Estimates, from a fitted model

Columns: ML-estimated band gap [eV]; ML-estimated highest phonon frequency ω_max [wavenumbers]; ML-estimated mean atomic volume [Å³]
AlP0.8As0.2 = 2.25 450 21
MgPrO$_{3}$ = 4.39 650 12.0
Ga$_{0.92}$In$_{0.08}$Se = 1.99 310 25
In0.4Ga0.6BiSe3 = 1.14 250 27
Li$_{4}$ScTaP$_{4}$ = 0.95 470 17.2
Mn$_{0.2}$Sn$_{0.8}$Ge$_{3}$Te$_{4}$ (R3m, No. 160) = 0.59 160 28
CaW$_{0.6}$Mo$_{0.4}$O$_{4}$ = 4.38 930 13.0
CuBi0.68Sb0.32S2 = 1.06 330 21